Machine-learning estimates for known or invented materials.

ML-r2SCAN meta-GGA predicts that amorphous Ti49W24Al27 (remark: a learned potential made the glass) has a density of 7.5 g/cm³. ML-r2SCAN meta-GGA gives AsBa₄NSe₁₁Zn₆ in Pca2₁ an electronic permittivity of 6.2. ML-r²SCAN+U predicts that Au₂CaF₈ in P4/mcc has a predicted band gap of 2.7 eV. ML-HSE06 with spin–orbit coupling predicts that an InₓGa₁₋ₓAs (x = 0.9375)/In₀.₃₁₂₅Ga₀.₆₈₇₅As₀.₁₈₇₅Sb₀.₈₁₂₅ heterostructure on In₀.₆₈₇₅Ga₀.₃₁₂₅As(001) (remark: this method failed a lab check) has an electron barrier from the first layer into the second of 0.7 eV. ML-r2SCAN meta-GGA gives the (10-10) surface of Nb2RuGa3 in P63/mmc a surface energy of 1.7 J/m². ML-r²SCAN+rVV10 gives O₈S₂Te in P1̄ a hole mass of 4 m_e. ML-r2SCAN meta-GGA predicts that B₃CeH₁₂ in Fm3̄c has a formation energy of -0.3 eV per atom. ML-r²SCAN+rVV10 predicts that Zn₂SnO₄(010) (Imma) [spinel (110)] with a SiSe₂(010) (Ibam) overlayer (remark: this method failed a lab check) has a work of separation of 0.5 J/m². ML-HSE06 hybrid DFT gives Li on Ca's site in CaWO4 in I41/a (remark: further charges may be stable) a transition level above valence band (0/-1) of 0.7 eV. ML-r²SCAN with HSE06 band edges gives V on Sn's site in Ba6SnNb4O18 in R-3m (remark: further charges may be stable) a transition level above valence band (0/-1) of 3.2 eV. ML-r2SCAN meta-GGA gives Bi₂Ge₄Se₂Te₅ in Cm a predicted band gap of 0.6 eV. ML-HSE06 hybrid DFT gives Mn₄Na₂O₉Zn₂ in P31m a predicted band gap of 2.3 eV. an ML model of a dielectric-dependent hybrid with spin–orbit coupling gives a LaScO₃/NaNbₓSb₁₋ₓO₃ (x = 0.75) heterostructure on KTa₀.₅Sb₀.₅O₃(001) (remark: this method failed a lab check) an electron barrier from the first layer into the second of -2.9 eV. ML-r2SCAN meta-GGA gives Cs₃SeTe₃V in Pnma (temperature: 300 K) an isotopically pure lattice thermal conductivity of 0.24 W/(m K). ML-r²SCAN with hybrid band edges gives amorphous Zn2Ta2O7 on monolayer WS2 (remark: a learned potential made the glass; this method failed a lab check) an electron barrier of 1.3 eV. ML-r²SCAN+rVV10 gives KZnF₃(100) (Pm3̄m) with an AgYTe₂(100) (P4̄2₁m) overlayer, coincidence cell 2 (remark: this method failed a lab check) a work of separation of 0.5 J/m².